glassy In2O3–SiO2–TeO2 (50.4 mol% In2O3, 31.6 mol% SiO2, 18 mol% TeO2) | ML-r2SCAN+rVV10 (remark: a learned potential made the glass) | elastic modulus (E): 88 GPa
glassy Ga2O3–Ta2O5–Bi2O3 (47 mol% Ga2O3, 46 mol% Ta2O5, 7 mol% Bi2O3) | ML-r2SCAN with HSE06's shift (remark: a learned potential made the glass; this method failed a lab check) | estimated optical band gap (Tauc): 4.68 eV